Machine-learning estimates, not calculations

According to ML-predicted HSE06, Cu on B's site next to Li on B's site in h-BN (remark: shallow levels aren't counted) has a E(-3/-4) − E_VBM of 4.43 eV.

At the surrogate HSE06 level, an empty O lattice site in the first coordination shell of Mo occupying one Ge site in tetragonal GeO2 (remark: shallow levels aren't counted) shows a ε(+2/+1) above the valence band maximum of 2.17 eV.

At the estimated HSE06 level, Sr substituting for Ga beside a Ga_As substitution in zinc-blende GaAs (remark: shallow levels aren't counted) shows a transition level above valence band (0/-1) of 0.52 eV.

According to ML-HSE06, the first-neighbour pair formed by Si on the C sublattice and one C atom in an interstitial position in diamond (C) (remark: shallow levels aren't counted) has a position of the -1/-2 level above the VBM of 4.59 eV.

At the surrogate HSE06 level, As on the O site next to C on the Hf site in monoclinic HfO2 (remark: shallow levels aren't counted) shows a ε(-1/-3) referenced to the valence band edge of 4.59 eV.

At the ML-estimated HSE06 level, the Se-on-O substitution as a nearest neighbour of S occupying one O site in bixbyite In2O3 (space group Ia-3) (remark: shallow levels aren't counted) shows a transition level above valence band (+6/+4) of 0.48 eV.

According to surrogate HSE06, a single Mo atom replacing Al immediately neighbouring Sn at a site normally held by Al in wurtzite AlN (remark: shallow levels aren't counted) has a ε(0/-1) referenced to the valence band edge of 4.31 eV.

At the surrogate HSE06 level, interstitial hydrogen beside fluorine in place of one silicon atom in diamond cubic Si (space group Fd-3m) (remark: shallow levels aren't counted) shows a +1/0 ionization level above the VBM of 0.64 eV.

At the surrogate HSE06 level, the Zn_Al-K_i pair in α-Al2O3 (remark: shallow levels aren't counted) shows a 0/-2 level relative to the VBM of 7.83 eV.

At the ML-predicted HSE06 level, Mg on the Be sublattice with a single Li atom replacing Be as its nearest neighbour in wurtzite BeO (remark: shallow levels aren't counted) shows a (0/-1) level measured from the valence band maximum of 1.31 eV.

At the ML-estimated HSE06 level, an extra, interstitial cobalt atom next to interstitial hydrogen in rutile TiO2 (remark: shallow levels aren't counted) shows a ε(+2/+1) referenced to the valence band edge of 3.1 eV.

At the ML-estimated HSE06 level, the C_O-H_i pair in rock-salt MgO (remark: shallow levels aren't counted) shows a position of the +1/0 level above the VBM of 2.32 eV.

At the estimated HSE06 level, La on Y's site next to interstitial N in cubic Y2O3 (remark: shallow levels aren't counted) shows a +3/+2 level relative to the VBM of 0.66 eV.

At the surrogate hybrid DFT (HSE06) level, W on Zn's site next to interstitial vanadium (V, which isn't a vacancy) in zinc-blende ZnS (space group F-43m) (remark: shallow levels aren't counted) shows a transition level ε(2+/3+) measured from the VBM of 0.85 eV.

According to ML-HSE06, a single C atom replacing Si and Zn occupying one Si site side by side in β-Si3N4 (remark: shallow levels aren't counted) has a thermodynamic +1/0 level above the valence band of 0.22 eV.

According to ML-estimated HSE06, the B_C-Be_C complex in 4H-SiC (space group P63mc) (remark: shallow levels aren't counted) has a -2/-3 ionization level above the VBM of 2.45 eV.

At the ML-predicted HSE06 level, interstitial vanadium (V, which isn't a vacancy) next to interstitial vanadium (V, which isn't a vacancy) in 2H-WS2 (space group P63/mmc) (remark: shallow levels aren't counted) shows a donor level (+/0) above Ev of 0.96 eV.

At the estimated HSE06 level, C occupying one La site in the first coordination shell of substitutional Si on the La site in hexagonal La2O3 (remark: shallow levels aren't counted) shows a transition level above valence band (+2/0) of 3.9 eV.

At the ML-HSE06 level, a boron atom occupying a strontium site next to iron at a titanium site in tetragonal SrTiO3 (space group I4/mcm) (remark: shallow levels aren't counted) shows a position of the -2/-3 level above the VBM of 3.25 eV.

At the ML-estimated HSE06 hybrid DFT level, interstitial Mn next to interstitial vanadium (V, which isn't a vacancy) in zinc-blende InP (space group F-43m) (remark: shallow levels aren't counted) shows a trap level E_t − E_v (+2/+1) of 0.76 eV.

At the ML-estimated HSE06 level, P on O's site next to interstitial N in bixbyite Sc2O3 (remark: shallow levels aren't counted) shows a +6/+4 level, VBM-referenced of 1.1 eV.

At the surrogate HSE06 level, the W_Ga-H_i complex in alpha-GaN (remark: shallow levels aren't counted) shows a position of the +3/+2 level above the VBM of 0.87 eV.

According to ML-HSE06, a nearest-neighbor pair of Te in place of one O atom and Al at a Hf site in HfZrO4 (space group Pc) (an ordered alloy) (remark: shallow levels aren't counted) has a ε(+7/+5) above the valence band maximum of 0.81 eV.

According to ML-estimated HSE06, one Cl atom in place of a host S atom immediately neighbouring Li on the Mo sublattice in bulk 2H-MoS2 (remark: shallow levels aren't counted) has a transition level above valence band (-1/-2) of 0.79 eV.

According to ML-predicted HSE06, a vacant N site and Te on the N sublattice side by side in orthorhombic Si2N2O (remark: shallow levels aren't counted) has a position of the 0/-1 level above the VBM of 5.28 eV.

At the surrogate HSE06 level, the nearest-neighbour configuration of the C_i defect and the Sn_Ge substitutional defect in zinc-blende SiGe (an ordered alloy) (remark: shallow levels aren't counted) shows a transition level above valence band (+1/0) of 0.15 eV.

According to ML-estimated HSE06, the first-neighbour pair formed by the Ga interstitial and Li at a site normally held by Ga in β-Ga2O3 (remark: shallow levels aren't counted) has a transition level above valence band (+3/+2) of 0.27 eV.

According to surrogate HSE06, a single Zr vacancy as a nearest neighbour of an empty Zr lattice site in zircon (ZrSiO4) (remark: shallow levels aren't counted) has a transition level above valence band (-6/-8) of 2.85 eV.

At the estimated HSE06 level, Ti on Ga's site next to interstitial Fe in zinc-blende GaSb (remark: shallow levels aren't counted) shows a +2/+1 charge-state transition energy above the VBM of 0.02 eV.

At the surrogate HSE06 level, the first-neighbour pair formed by Se substituting for O and Si on the Hf sublattice in HfSiO4 (space group I41/amd) (remark: shallow levels aren't counted) shows a location of ε(-1/-2) above the valence band edge of 5.55 eV.

According to ML-estimated HSE06, the Zn_W substitutional defect directly beside one Li atom in place of a host W atom in bulk 2H-WSe2 (remark: shallow levels aren't counted) has a transition level above valence band (0/-1) of 0.33 eV.

At the ML-predicted HSE06 level, a complex of a N atom occupying an O site and a Sc atom occupying a Zn site in wurtzite ZnO (remark: shallow levels aren't counted) shows a +1/0 ionization level above the VBM of 0.7 eV.